Q: What does ML-HSEsol give for BiAl3Te4 [Pmc21]?
A: The static dielectric constant is 10.1.